ML estimates for possibly hypothetical materials (not simulated directly):

ML-r2SCAN gives LaZrAs2 (R-3m, No. 166) an estimated energy gap of 0.00 eV. ML-r2SCAN+rVV10 predicts that RbKIn2I4 (P2/m) has a hole effective mass mp* of 1.78 m_e.